Machine-learning estimates for materials that may not exist:

| formula | space group | functional | Drude plasma frequency [eV] |
|---|---|---|---|
| SnPdZr | P6₃/mmc, #194 | ML-r²SCAN | 3.75 |